Estimated by a model fitted to DFT

[estimated HSE06 hybrid DFT] wurtzite AlN (space group P63mc), C_i-Mn_i associate: E_b (C_i^{0} + Mn_i^{+} ⇌ (C_i-Mn_i)^{+}, positive if bound) = 2.07 eV
[ML-predicted HSE06 hybrid DFT] Si-I, Zn_Si-Cl_i associate: E_b (neutral defects, positive if bound) = 2.12 eV
[ML-estimated HSE06 hybrid DFT] CuAu-I ordered InGaAs2 (space group P-4m2), Be_Ga-Ta_In associate, long-range-ordered alloy: E_b (neutral defects, positive if bound) = 0.88 eV
[estimated HSE06 hybrid DFT] HfZrO4 (space group Pc), C_Hf-P_O associate, long-range-ordered alloy: E_b (C_Hf^{4-} + P_O^{-} ⇌ (C_Hf-P_O)^{5-}, positive if bound) = 0.99 eV